Machine-learning estimates, not calculations

Task: estimate the ML-HSE06 result for Re on Hf's site next to interstitial Li in HfO2 (space group Pca21).
Answer: pairing energy for Re_Hf′′′′ + Li_i^{•} ⇌ (Re_Hf-Li_i)′′′ (positive = bound) 1.56 eV